These calculated values have been blurred a little, so none is exact.

The barrier to migration in the [0 0 1] direction for diffusion of O-site C via O vacancies in hafnium(IV) oxide (Pca2₁, polar orthorhombic, q=-2), according to approximate DFT (r2SCAN), is about 2.66 eV.
The three-dimensional migration energy obtained with approximate hybrid DFT (HSE06) for Niᵢ diffusion in scandium sesquioxide (Ia3̄, bixbyite, q=+2, unpaired electrons: 2) is about 2.0 eV.
Density functional theory with approximate DFT (r2SCAN) puts the barrier to migration in the [1 0 0] direction for Cr migration by the interstitial mechanism in GeO2 (P42/mnm, rutile, charge +3, unpaired electrons: 3) at 1.5 eV.
The approximate hybrid DFT (HSE06) barrier to migration in the [0 0 1] direction for interstitial vanadium diffusion in hafnium(IV) oxide (Pca2₁, polar orthorhombic, q=+2, unpaired electrons: 3) (remark: r2SCAN's barrier changed by +0.32 eV from the smaller supercell to the larger, so it may not be converged in the cell's size) is about 3.4 eV.
Here the three-dimensional migration energy for Asᵢ diffusion in germanium (q=+1) is given by approximate DFT (r2SCAN) as about 0.2 eV.
The short answer is that the approximate hybrid DFT (HSE06) migration energy for two-dimensional diffusion in the (1 0 0) plane for diffusion of O-site F via O vacancies in zirconium(IV) oxide (P2₁/c, monoclinic, q=+1) is 2.40 eV.
At the approximate hybrid DFT (HSE06) level, the three-dimensional migration energy for Ag migration by the interstitial mechanism in Si (Fd-3m, diamond-cubic, charge +1) is about 0.64 eV.
As for Br migration by the interstitial mechanism in LaAlO3 (R-3c, rhombohedral, charge -1), the three-dimensional migration energy with approximate DFT (r2SCAN) comes out at about 1.5 eV.
In the case of Cr migration by the interstitial mechanism in SnO2 (P42/mnm, rutile, charge +3, unpaired electrons: 3) (remark: By the program's test, r2SCAN's top is a crossing of two electronic states, and not a smooth saddle), the barrier to migration in the [0 0 1] direction from approximate DFT (r2SCAN) is 1.5 eV.
Here the migration energy for two-dimensional diffusion in the (0 0 1) plane for diffusion of N-site P via N vacancies in boron nitride (P6₃/mmc, hexagonal, q=+1) is given by approximate hybrid DFT (HSE06) as 5.07 eV.
For Na migration by the interstitial mechanism in InGaZnO4 (P2/m, ordered crystalline, charge +1), we find the approximate hybrid DFT (HSE06) barrier to migration in the [0 1 0] direction to be about 0.83 eV.
When Kᵢ diffusion in titanium(IV) oxide (I4₁/amd, anatase, q=+1) is treated with approximate hybrid DFT (HSE06), the three-dimensional migration energy is about 0.48 eV.
Applied to Geᵢ diffusion in yttrium sesquioxide (Ia3̄, bixbyite, q=0), approximate DFT (r2SCAN) gives the three-dimensional migration energy as 1.4 eV.
The table lists the approximate DFT (r2SCAN) three-dimensional migration energy for Bᵢ diffusion in elemental silicon (q=+1) as 0.46 eV.
